ML-r2SCAN gives tetragonal Ca₂Mn₂P₄RhAu (I-4m2) an intraband plasma frequency of 2.4 eV.
ML-r2SCAN predicts that tetragonal Y₂NiCu₃Ge₄ (P-4m2) has an intraband plasma frequency of 4.9 eV.
ML-r2SCAN predicts that tetragonal Ca₆ScMg (P4/mmm) has an intraband plasma frequency of 2.7 eV.
ML-r2SCAN gives tetragonal La₅Co₂Sb (I4/mcm) an intraband plasma frequency of 1.9 eV.
ML-r2SCAN gives cubic BaSr₃Cu (Pm-3m) an intraband plasma frequency of 2.4 eV.
ML-r2SCAN+rVV10 predicts that orthorhombic Ba₉Cd₇Sn₄Bi₂₆ (Imm2) has an intraband plasma frequency of 2.5 eV.
ML-r2SCAN gives hexagonal CrHf₂C (P6₃/mmc) an intraband plasma frequency of 2.4 eV.
ML-r2SCAN gives trigonal Ru₂Al₃ (P-3m1) an intraband plasma frequency of 5.3 eV.
ML-r2SCAN predicts that Dy3Ti9Sb5P (I4/mmm) has an intraband plasma frequency of 2.1 eV.
ML-r2SCAN predicts that orthorhombic MgNi₆Zn₅ (Immm) has an intraband plasma frequency of 5.6 eV.
ML-r2SCAN gives tetragonal HfPt₂ (I4/mmm) an intraband plasma frequency of 5.4 eV.
ML-r2SCAN predicts that monoclinic PdGe₂ (C2/m) has an intraband plasma frequency of 5.1 eV.
ML-r2SCAN predicts that rhombohedral ZnInNi₂Sn₈ (R3) has an intraband plasma frequency of 4.3 eV.
ML-r2SCAN, from the Fermi surface predicts that monoclinic La₂Zn₃In₂ (C2/m) has a mean intraband plasma frequency of 3.6 eV.
ML-r2SCAN predicts that monoclinic TlIn₈Pb₂ (C2/m) has an intraband plasma frequency of 5.8 eV.
ML-r2SCAN gives monoclinic CaY₂Pd₄Ga₂ (C2/m) an intraband plasma frequency of 3.9 eV.